Estimated by a model fitted to DFT

## tetragonal Ta<sub>4</sub>N<sub>5</sub>(100) with a tetragonal TaP(001) overlayer
ML-r2SCAN+rVV10 results
interface separation energy: 3.6 J m⁻²

## orthorhombic FeB(110) with a hcp Tl(10-11) overlayer
ML-r2SCAN+rVV10 results
interface separation energy: 1.34 J m⁻²

## Al(001) deposited on Ca-terminated CaSnO<sub>3</sub>(010) (orthorhombic perovskite structure)
ML-r2SCAN+rVV10 results
remark: this method failed a lab check: a work of adhesion's change between two substrates
work of interfacial separation per unit area: 1.4 J m⁻²

## cubic BaZrO<sub>3</sub>(100) with a cubic Fe(110) overlayer
ML-r2SCAN+rVV10 results
remark: this method failed a lab check: work of separation
interface separation energy: 1.07 J m⁻²

## tetragonal BaO<sub>2</sub>(110) with a rhombohedral Ca<sub>2</sub>PI(0001) overlayer
ML-r2SCAN+rVV10 results
interface separation energy: 0.18 J m⁻²

## Cmcm Nb2B3(010) on Pmn21 Cu2HgSiS4(110)
ML-r2SCAN+rVV10 results
remark: this method failed a lab check: work of separation
interface separation energy: 2.24 J m⁻²

## orthorhombic BaPd(010) with a cubic Ir(110) overlayer
ML-r2SCAN+rVV10 results
interface separation energy: 2.41 J m⁻²

## SiO<sub>2</sub>(110) (I-42d) with a NaCl-type NdTe(100) overlayer
ML-r2SCAN+rVV10 results
remark: this method failed a lab check: work of separation
interface separation energy: 1.6 J m⁻²

## P-3m1 Li2CeP2(0001) on Pnma Sn2S3(001)
ML-r2SCAN+rVV10 results
interface separation energy: 0.41 J m⁻²

## α-Al(111) with an A15 Nb<sub>3</sub>Te(100) overlayer
ML-r2SCAN+rVV10 results
interface separation energy: 2.98 J m⁻²

## α-Ta(111) with a cubic Laves phase NdPt<sub>2</sub>(111) overlayer
ML-r2SCAN+rVV10 results
interface separation energy: 4.02 J m⁻²

## tetragonal Cr<sub>5</sub>B<sub>3</sub>(112) with a rhombohedral Bi(0001) overlayer
ML-r2SCAN+rVV10 results
interface separation energy: 2.13 J m⁻²

## orthorhombic AlGaN<sub>2</sub>(100) [wurtzite (11-20)] with an antiperovskite Ti<sub>3</sub>InN(100) overlayer
ML-r2SCAN+rVV10 results
remark: this method failed a lab check: work of separation
interface separation energy: 2.51 J m⁻²

## Pm-3m CsCl(110) on P-3m1 La2O2S(01-11)
ML-r2SCAN+rVV10 results
interface separation energy: 0.34 J m⁻²

## L21 Co<sub>2</sub>MnAl(111) with a rhombohedral Ti<sub>5</sub>Al<sub>2</sub>C<sub>3</sub>(0001) overlayer
ML-r2SCAN+rVV10 results
interface separation energy: 4.85 J m⁻²

## tetragonal MgH<sub>2</sub>(100) with a tetragonal PbClF(001) overlayer
ML-r2SCAN+rVV10 results
interface separation energy: 0.3 J m⁻²